crystalline Zr₃Mo–ZrO₂ interface by ML-r²SCAN (remark: a learned potential made the glass) => W_sep (unrelaxed) 4.13 J m⁻²
AlY–SiO₂ interface by ML-r²SCAN (remark: a learned potential made the glass) => W_sep (unrelaxed) 2.35 J m⁻²
SbSi₃–SiO₂ interface by ML-r²SCAN (remark: a learned potential made the glass) => W_sep (unrelaxed) 0.45 J m⁻²
crystalline WZrC₂–HfO₂ interface by ML-r²SCAN (remark: a learned potential made the glass) => W_sep (unrelaxed) 1.85 J m⁻²
Ga₃Mn–SiO₂ interface by ML-r²SCAN (remark: a learned potential made the glass) => W_sep (unrelaxed) 0.10 J m⁻²
crystalline Mo3TiC4 on amorphous ZrO2 by ML-r²SCAN (remark: a learned potential made the glass) => W_sep (unrelaxed) 1.43 J m⁻²
crystalline Ti3Zr on amorphous Al2O3 with 7 O/nm² between them by ML-r²SCAN (remark: a learned potential made the glass) => W_sep (unrelaxed) 2.41 J m⁻²
crystalline MoAlC₂–Al₂O₃ interface, with 2 O/nm² at the interface by ML-r²SCAN (remark: a learned potential made the glass) => W_sep (unrelaxed) 2.44 J m⁻²
crystalline VCr–HfSiO₄ interface by ML-r²SCAN (remark: a learned potential made the glass) => W_sep (unrelaxed) 2.52 J m⁻²
Nb₃Zr–HfSiO₄ interface by ML-r²SCAN (remark: a learned potential made the glass) => W_sep (unrelaxed) 2.31 J m⁻²
AuNb–ZrO₂ interface by ML-r²SCAN (remark: a learned potential made the glass) => W_sep (unrelaxed) 1.60 J m⁻²
Ir3Zr on amorphous ZrO2 by ML-r²SCAN (remark: a learned potential made the glass) => W_sep (unrelaxed) 3.15 J m⁻²
Sb₃Nb–HfO₂ interface by ML-r²SCAN (remark: a learned potential made the glass) => W_sep (unrelaxed) 0.33 J m⁻²
crystalline WMo–ZrO₂ interface by ML-r²SCAN (remark: a learned potential made the glass) => W_sep (unrelaxed) 2.82 J m⁻²
crystalline W₃Ni–ZrO₂ interface, with 2 O/nm² at the interface by ML-r²SCAN (remark: a learned potential made the glass) => W_sep (unrelaxed) 3.26 J m⁻²
Ir₃Ta–ZrO₂ interface by ML-r²SCAN (remark: a learned potential made the glass) => W_sep (unrelaxed) 2.73 J m⁻²
crystalline Os₃Tc–Al₂O₃ interface by ML-r²SCAN (remark: a learned potential made the glass) => W_sep (unrelaxed) 1.53 J m⁻²
AgTa–SiO₂ interface by ML-r²SCAN (remark: a learned potential made the glass) => W_sep (unrelaxed) 0.45 J m⁻²
VTi on amorphous HfO2 by ML-r²SCAN (remark: a learned potential made the glass) => W_sep (unrelaxed) 4.03 J m⁻²
Ta₃In–ZrO₂ interface, with 2 O/nm² at the interface by ML-r²SCAN (remark: a learned potential made the glass) => W_sep (unrelaxed) 2.78 J m⁻²
Ca₃V–ZrO₂ interface, with 4.5 O/nm² at the interface by ML-r²SCAN (remark: a learned potential made the glass) => W_sep (unrelaxed) 3.61 J m⁻²
crystalline Mo₃TaC₄–Al₂O₃ interface, with 7 O/nm² at the interface by ML-r²SCAN (remark: a learned potential made the glass) => W_sep (unrelaxed) 1.79 J m⁻²
largely disordered NiTa–HfO₂ interface, with 2 O/nm² at the interface by ML-r²SCAN (remark: a learned potential made the glass) => W_sep (unrelaxed) 3.51 J m⁻²
largely disordered Lu–HfO₂ interface, with 2 O/nm² at the interface by ML-r²SCAN (remark: a learned potential made the glass) => W_sep (unrelaxed) 4.85 J m⁻²
Mg₃Zr–HfO₂ interface by ML-r²SCAN (remark: a learned potential made the glass) => W_sep (unrelaxed) 1.94 J m⁻²
crystalline Rh3Au on amorphous HfO2 with 7 O/nm² between them by ML-r²SCAN (remark: a learned potential made the glass) => W_sep (unrelaxed) 1.77 J m⁻²
Ag₃In–ZrO₂ interface by ML-r²SCAN (remark: a learned potential made the glass) => W_sep (unrelaxed) 0.53 J m⁻²
Nb₃W–SiO₂ interface by ML-r²SCAN (remark: a learned potential made the glass) => W_sep (unrelaxed) 2.31 J m⁻²
Rh₃Pt–Al₂O₃ interface by ML-r²SCAN (remark: a learned potential made the glass) => W_sep (unrelaxed) 1.32 J m⁻²
crystalline Re3Ni on amorphous HfO2 by ML-r²SCAN (remark: a learned potential made the glass) => W_sep (unrelaxed) 2.13 J m⁻²
largely disordered AuZr–ZrO₂ interface, with 4.5 O/nm² at the interface by ML-r²SCAN (remark: a learned potential made the glass) => W_sep (unrelaxed) 4.20 J m⁻²
crystalline Re₃Cr–Al₂O₃ interface, with 4.5 O/nm² at the interface by ML-r²SCAN (remark: a learned potential made the glass) => W_sep (unrelaxed) 1.59 J m⁻²